| Compound | Space group | Case | Theory | Remark | Result |
|---|---|---|---|---|---|
| tetragonal Cr5Si4B2 | P4/nmm, No. 129 | - | ML-r²SCAN | - | predicted energy gap 0.0 eV |
| CsMnBr3 | P63/mmc | at 300 K | ML-r2SCAN+U+rVV10 | - | κL (isotopically pure) 0.7 W m-1 K-1 |
| Te2MoWSe2 | P4/mnc | Te migration by the interstitial mechanism, path: the easiest | ML-HSE06 on a learned potential's paths | - | migration energy 0.5 eV |
| film of largely disordered La on amorphous HfSiO4, with 7 interfacial O atoms per nm² | - | - | ML-r²SCAN | a learned potential made the glass | work per unit area to separate the interface without relaxation 2.9 J m-2 |
| cubic RhPSe | P2_13, No. 198 | (P_Se + Se_P) defect complex, charge: 0 | ML-r²SCAN | - | total energy change on exchanging the positions of two nearby atoms 0.4 eV |
| Ag(Li) alloy at 400 K | - | - | ML-r²SCAN | - | grain-boundary segregation free energy ΔG_seg -0.1 eV |
| amorphous aluminum zirconium lead tantalum oxide (Zr/(Al+Zr+Pb+Ta) = 0.23, Pb/(Al+Zr+Pb+Ta) = 0.22, Ta/(Al+Zr+Pb+Ta) = 0.07) | - | - | ML-r²SCAN | a learned potential made the glass | ε(0) 16 |
| a-Ge-Sc-S (38 at.% Sc and 9 at.% S, balance Ge) | - | - | ML-r2SCAN with HSE06's shift | a learned potential made the glass; this method failed a lab check | predicted optical band gap (Tauc) 1.8 eV |